Estimates, from a fitted model

# ML-estimated formation enthalpy [eV/atom]; ML-estimated volume per atom [Å³]
HfFe2Al10 = -0.31 15.12
CeIn2 = -0.57 27.6
SrIn2P6O19 = -2.52 13.11
YCl4 = -2.21 28.7
Mg(NaO)2 = -2.12 12.57
La2Ni0.4Co0.6O4.15 = -3.03 13.48
Li2Ca2WN4 = -1.00 13.19
EuCl6 = -1.39 28.8